Machine-learning estimates for materials that may not exist (not simulated directly)

[ML-r2SCAN+rVV10] Sn2TeSe3 (space group C2), (100) surface: surface energy = 0.33 J/m²
[ML-HSE06+D3] triclinic NbOF2 (space group P-1): formation energy = -2.98 eV per atom
[ML-DFT-PBEsol] orthorhombic InCuPd6 (space group Pmma): resistivity at 300 K = 12.2 μΩ cm
[ML-r2SCAN+rVV10 with HSE06 band edges] R-3m RbYS2(0001) on P63/mmc MoS2(0001): valence offset (film less substrate) = 0.84 eV